Surrogate-model predictions

Formula & Space group & System & Theory & Result \\
\hline
wurtzite GaN & - & silver substitutional on gallium next to a lanthanum substitutional on gallium & ML-hybrid DFT (HSE06) & binding energy (positive if they attract) (Ag_Ga(-1) + La_Ga(0) → Ag_Ga–La_Ga(-1)) 0.22 eV \\
monoclinic HfO2 & P2_1/c & iron substitutional on hafnium next to a tungsten substitutional on hafnium & ML-predicted hybrid DFT (HSE06) & binding energy (positive if they attract) (Fe_Hf(-2) + W_Hf(-1) → Fe_Hf–W_Hf(-3)) -0.36 eV \\